Estimated by a model fitted to DFT

TaIr3(111) (Pm-3m) deposited on WC(10-10) (P-6m2) by surrogate r2SCAN+rVV10 -> work of separation 5.1 J/m²